Estimates for ideal, clean interfaces

According to ML-r2SCAN+rVV10, ZnSe(110) (F4̄3m) deposited on SrGd₂O₄(001) (Pnma) has a work of separation of 0.6 J/m². According to ML-r2SCAN+rVV10, P-6m2 MoP(10-10) on Pm-3m Ti3AlN(100) has a work of separation of 3.2 J/m². At the ML-r2SCAN+rVV10 level, ThNi₂(101̄1) (P6/mmm) deposited on ZnSiN₂(100) (Pna2₁) (remark: this method failed a lab check: work of separation) shows a work of separation of 3 J/m². According to ML-r2SCAN+rVV10, Be(101̄1) (P6₃/mmc) deposited on AgCuS(100) (Cmcm) (remark: this method failed a lab check: work of separation) has a work of separation of 1.7 J/m². At the ML-r2SCAN+rVV10 level, ThRh₃(110) (Pm3̄m) deposited on LaCd(100) (Pm3̄m) shows a work of separation of 4.3 J/m². At the ML-r2SCAN+rVV10 level, Al-terminated LiAlO₂(101) (γ-LiAlO2 type) covered by Ga(010) (remark: this method failed a lab check: a work of adhesion's change between two substrates) shows a work of separation of 1.1 J/m². According to ML-r2SCAN+rVV10, SrNbO₃(010) (Pnma) deposited on LaAsTe(001) (Pnma) (remark: this method failed a lab check: work of separation) has a work of separation of 1.5 J/m². At the ML-r2SCAN+rVV10 level, MoGe₂(001) (Pnma) deposited on MgTe₂(110) (Pa3̄) (remark: this method failed a lab check: work of separation) shows a work of separation of 1.6 J/m².